Approximate values from a learned model for real and hypothetical materials (not calculations):

## GaMn2Ge in Pmmn
ML-r2SCAN meta-GGA results
density of states at the Fermi level with spin-orbit coupling: 0.410 per eV per atom

## La2GeSn in Pmc21
ML-r2SCAN meta-GGA results
dielectric loss factor ε″ at 633 nm wavelength: 16.1

## ZnPdRhMg in Pmmm
ML-r2SCAN meta-GGA results
resistivity × MFP along the best axis: 11.5 ×10⁻¹⁶ Ω m²

## CuBi2SbO8 in Cmmm
ML-r2SCAN+U results
transverse speed of sound: 2.86 km s⁻¹

## MoO8As2 in C2/m
ML-r2SCAN+rVV10 and r2SCAN results
absolute infrared intensity of the most intense band: 3000 km/mol

## Au7Pd5 in C2/m
ML-r2SCAN+rVV10 results
predicted electronic band gap Eg with SOC included: 0.00 eV

## VZrK2S4 in P63/mmc
ML-r2SCAN meta-GGA results
max. atomic moment: 2.18 μB

## HZnN in F-43m, at 300 kelvin
ML-r2SCAN meta-GGA results
lattice thermal conductivity (kL): 19.9 W/(m K)

## Cr3Ge3As2Se9O5 in Cm
ML-r2SCAN+rVV10 results
first-moment Debye temperature: 455 K

## LiBC2O6 in I-42d
ML-HSE06, of the electrons alone, at long wavelengths results
index of refraction (n): 1.523

## MgSi2O4 in I41/a
ML-r2SCAN+U results
ρ: 2.75 g/cm³

## LuFe2Ge2 in I4/mmm
ML-r2SCAN meta-GGA results
elastic tensor component C44: 54.1 GPa

## glassy (ZrO2)0.78(Al2O3)0.13(HfO2)0.045(SiO2)0.045
ML-r2SCAN+rVV10 results
remark: a learned potential made the glass
⟨CN_cation⟩: 6.01

## Li3Be3As2P in Cmcm
ML-r2SCAN meta-GGA results
isochoric specific heat capacity (298 K): 0.798 J/g·K

## Ba2Si in Pnma
ML-r2SCAN meta-GGA results
phonon contribution to the Helmholtz free energy (T = 600 K): -245 meV per atom

## BiMnS2I in C2/m
ML-r2SCAN+rVV10 results
largest phonon DOS gap: 11 cm⁻¹